Approximate values from a learned model for possibly hypothetical materials (not calculations)

We ran ML-HSE06 hybrid DFT on Sr7MgGe6Ir2O24 [P1] and found that its formation enthalpy is -2.16 eV/atom.
We ran ML-r2SCAN meta-GGA on the (010) surface plane of WIr2 [Pmmn] and found that its work function φ is 5.04 eV.
We ran ML-r2SCAN meta-GGA on the (010) surface of NaAgZrO3 [Cmcm] and found that its ionization potential (IP) is 4.24 eV.
When Y3Ni on amorphous HfO2 with 2 O/nm² between them is calculated with ML-r2SCAN meta-GGA (remark: a learned potential made the glass), the unrelaxed work of separation is 3.89 J m⁻².
When CaMg2As2 (0001)/silver aluminum sulfide (110) is calculated with ML-r2SCAN+rVV10 with HSE06 band edges, the valence-band edge of the film above that of the substrate is 1.26 eV.
We ran ML-r2SCAN meta-GGA on Pb2O3 [P21/c] and found that its high-frequency dielectric constant ε∞ (r2SCAN) is 6.57.
We ran ML-r2SCAN meta-GGA on SrSn(BO3)2 [R-3] and found that its ε∞ is 3.03.
When K2CuSi19GeAs9 [Pmn21] is calculated with ML-HSE06 hybrid DFT, the ε∞ is 9.3.
When the point defect Va_{F}^0 in BaCaWF7 [P21/c] (F-rich limit) is calculated with ML-r2SCAN+U, the formation energy E_f is 5.89 eV.
When Ge4Te3S [Pm] is calculated with ML-r2SCAN+rVV10, the formation enthalpy is -0.07 eV/atom.
We ran ML-r2SCAN with HSE06 band edges on the point defect Hf_{i} in Mg2GaPN4 [Pmn21] (optimal growth conditions for forming the defect) (remark: further charges may be stable) and found that its defect formation energy E^f for a mid-gap Fermi level is 6.66 eV.
We ran ML-r2SCAN+rVV10 on K(110) on LiF(001) (rock salt structure) (remark: this method failed a lab check) and found that its ideal work of separation is 0.19 J m⁻².
We ran ML-HSE06 hybrid DFT on the point defect Mg_{Y} in Y2Se3 [P21/m] (remark: further charges may be stable) and found that its (0/+1) level relative to the valence band maximum is 0.19 eV.
We ran ML-HSE06+D3 on ZnNiSeSO8 [R-3c] and found that its formation enthalpy is -1.15 eV/atom.
When the point defect Cu_{i} in BeZnSe2 [P-4m2] (optimal growth conditions for forming the defect) is calculated with ML-r2SCAN+rVV10 with HSE06 band edges (remark: further charges may be stable), the defect formation energy E^f for a mid-gap Fermi level is 2.01 eV.
When ScGa7P8 [F-43m] is calculated with ML-r2SCANh, the total (electronic + ionic) dielectric constant is 11.3.
When AgPt2Te4 [P2/m] is calculated with ML-r2SCAN meta-GGA, the bulk modulus B is 57 GPa.
When the Ga–Cu antisite pair in Cu2Au6Ga [Fmmm] (charge: 0) is calculated with ML-r2SCAN meta-GGA, the antisite pair formation energy (nearby sites) is 0.06 eV.
When the (151) surface plane of VTcMg4 [Cmmm] is calculated with ML-r2SCAN meta-GGA, the work function φ is 3.65 eV.
We ran ML-DD-RSH-CAM on the point defect Va_{Se} in MnZrSe3 [Cmmm] (remark: further charges may be stable) and found that its (-1/0) level relative to the valence band maximum is 1.05 eV.
When Sr2Ac3Ag4Au22 [P-6m2] is calculated with ML-r2SCAN meta-GGA, the modulus of rigidity is 21.5 GPa.
When amorphous Sb39Se33Te28 is calculated with ML-r2SCAN with HSE06's shift (remark: a learned potential made the glass; this method failed a lab check), the estimated optical band gap (Tauc) is 0.98 eV.
When HgZnBe2S4 [I-42m] is calculated with ML-r2SCAN and r2SCAN+rVV10, the ε∞ is 5.87.
When Cu2ZnSiTe2Se2 [Fmm2] (T/K = 300) is calculated with ML-r2SCAN+rVV10, the lattice thermal conductivity κ_pure of isotopically pure material is 5.9 W m⁻¹ K⁻¹.
When Ti25Mo5N29 [P4] is calculated with ML-r2SCAN meta-GGA, the estimated E_gap is 0.00 eV.
When NiSi on amorphous ZrO2 with 2 O/nm² between them is calculated with ML-r2SCAN meta-GGA (remark: a learned potential made the glass), the unrelaxed work of separation is 2.84 J m⁻².
We ran ML-r2SCAN and r2SCAN+rVV10 on CaPbCl4 [P31m] and found that its total (electronic + ionic) dielectric constant is 12.2.
When La6FRhPt2 [R3] is calculated with ML-r2SCAN meta-GGA, the estimated E_gap is 0.00 eV.
We ran ML-HSE06 hybrid DFT on RbAuO2 [Pmmm] and found that its ε∞ is 3.75.
We ran ML-r2SCAN+U on BaNiRuO6 [C2] and found that its bulk modulus B is 94 GPa.
We ran ML-r2SCAN meta-GGA on TiMoCr4 [F-43m] and found that its estimated E_gap is 0.00 eV.
When Ba2GeBr6 [P21/c] is calculated with ML-r2SCAN+rVV10, the hole eff. mass is 3.3 m_e.